Rough figures, taken from calculations and perturbed at random.

If you need the most negative segregation energy for the Al(Ag) alloy at 450 K, approximate DFT (r2SCAN) gives -0.5 eV.
The approximate r2SCAN with HSE06 band edges result for the electron barrier height of the Re/AlGaN2(000-1) metal-semiconductor junction (remark: this method failed its lab check) is about 1.85 eV.
Method: approximate r2SCAN+rVV10; property: work per unit area to rigidly separate the interface; structure: monolayer BiOI in contact with Ag(110); value: about 0.32 J m-2.
Our approximate HSE06+SOC estimate of the conduction band lineup (AlSb measured from Al0.5Ga0.5Sb) for the Al0.5Ga0.5Sb/AlSb heterojunction (substrate: GaSb(110)) is 0.13 eV.
Density functional theory with approximate r2SCAN+rVV10 with HSE06 band edges puts the conduction band lineup (YOF measured from Ta2O5) for monoclinic Ta2O5(110) with a rhombohedral YOF(0001) overlayer at about 1.9 eV.
